Machine-learning estimates, not calculations

Task: estimate the ML-predicted r²SCAN+rVV10 result for AlInP$_2$(112) [zincblende (110)] deposited on KSmS$_2$(10-14).
Answer: ideal work of separation (W$_{sep}$) 0.65 J/m^2

Task: estimate the ML-predicted r²SCAN+rVV10 result for SrMoO$_4$(001) deposited on Bi$_2$S$_3$(100).
Answer: ideal work of separation (W$_{sep}$) 0.33 J/m^2

Q: What does ML-predicted r²SCAN+rVV10 give for P-6m2 MoP(10-11) on Pm-3m YAg(100)?
A: The ideal work of separation (W$_{sep}$) is 3.32 J/m^2.

Q: What does ML-predicted r²SCAN+rVV10 give for Ag(111) deposited on BaCO$_3$(100) (remark: this method failed a lab check: work of separation)?
A: The ideal work of separation (W$_{sep}$) is 0.54 J/m^2.

Task: estimate the ML-predicted r²SCAN+rVV10 result for P63/mmc Ti3AlC2(0001) on Pnma YAlO3(110) (remark: this method failed a lab check: work of separation).
Answer: ideal work of separation (W$_{sep}$) 2.47 J/m^2

Task: estimate the ML-predicted r²SCAN+rVV10 result for Ibam V6Si5(011) on Ibam Ba2ZnSb2(011) (remark: this method failed a lab check: work of separation).
Answer: ideal work of separation (W$_{sep}$) 1.65 J/m^2

Q: What does ML-predicted r²SCAN+rVV10 give for Pmmn Cu3Al(001) on C2/m TaTe2(20-1)?
A: The ideal work of separation (W$_{sep}$) is 0.96 J/m^2.

Task: estimate the ML-predicted r²SCAN+rVV10 result for LaCu$_2$(10-11) deposited on BaMoO$_4$(101) (remark: this method failed a lab check: work of separation).
Answer: ideal work of separation (W$_{sep}$) 1.01 J/m^2

Q: What does ML-predicted r²SCAN+rVV10 give for P-6m2 WN(0001) on Fm-3m TiN(100)?
A: The ideal work of separation (W$_{sep}$) is 3.24 J/m^2.

Task: estimate the ML-predicted r²SCAN+rVV10 result for Rh(111) deposited on Pt$_3$Ge$_2$(100).
Answer: ideal work of separation (W$_{sep}$) 3.55 J/m^2

Q: What does ML-predicted r²SCAN+rVV10 give for MgNb$_2$O$_6$(010) deposited on NiSi$_3$P$_4$(102)?
A: The ideal work of separation (W$_{sep}$) is 1.06 J/m^2.

Task: estimate the ML-predicted r²SCAN+rVV10 result for Ti(0001) on MgB-ended MgB2(10−14) (aluminium diboride structure) (remark: this method has passed no lab check, and failed one on pairs that react).
Answer: separation work 3.83 J/m^2

Q: What does ML-predicted r²SCAN+rVV10 give for the Ru(0001)/antifluorite-structured Na$_2$O(111) interface (remark: this method failed a lab check: a work of adhesion's change between two substrates)?
A: The separation work is 0.76 J/m^2.

Q: What does ML-predicted r²SCAN+rVV10 give for Ti$_3$O(0001) deposited on Hf$_2$S(0001)?
A: The ideal work of separation (W$_{sep}$) is 3.97 J/m^2.

Task: estimate the ML-predicted r²SCAN+rVV10 result for NbPd$_3$(112) deposited on Ag$_2$SO$_4$(001) (remark: this method failed a lab check: work of separation).
Answer: ideal work of separation (W$_{sep}$) 1.89 J/m^2

Q: What does ML-predicted r²SCAN+rVV10 give for Fd-3m Ti2C(111) on Pm-3m TiTc(100)?
A: The ideal work of separation (W$_{sep}$) is 5.2 J/m^2.

Task: estimate the ML-predicted r²SCAN+rVV10 result for NdPt$_2$(100) deposited on ScB$_2$(0001).
Answer: ideal work of separation (W$_{sep}$) 4.23 J/m^2

Task: estimate the ML-predicted r²SCAN+rVV10 result for the CuAu(101)/tungsten carbide-structured MoC(10−11) interface (remark: this method has passed no lab check, and failed one on pairs that react).
Answer: separation work 2.84 J/m^2

Task: estimate the ML-predicted r²SCAN+rVV10 result for K$_2$Te(111) deposited on Co$_3$O$_4$(111).
Answer: ideal work of separation (W$_{sep}$) 1.17 J/m^2

Q: What does ML-predicted r²SCAN+rVV10 give for the Ba(110)/N-terminated ε-Fe2N-structured Ta$_2$N(−12−11) interface (remark: this method has passed no lab check, and failed one on pairs that react)?
A: The separation work is 1.75 J/m^2.

Q: What does ML-predicted r²SCAN+rVV10 give for Ti$_2$Se(100) deposited on InAs(110) (remark: this method failed a lab check: work of separation)?
A: The ideal work of separation (W$_{sep}$) is 2.06 J/m^2.

Q: What does ML-predicted r²SCAN+rVV10 give for Mo$_5$Si$_3$(110) deposited on Pd(110)?
A: The ideal work of separation (W$_{sep}$) is 4.89 J/m^2.

Q: What does ML-predicted r²SCAN+rVV10 give for the Li(110)/B-terminated rhenium diboride-structured ReB$_2$(0001) interface (remark: this method has passed no lab check, and failed one on pairs that react)?
A: The separation work is 2.76 J/m^2.

Q: What does ML-predicted r²SCAN+rVV10 give for Ag$_2$SiO$_3$(011) deposited on PtO$_2$(010)?
A: The ideal work of separation (W$_{sep}$) is 1.59 J/m^2.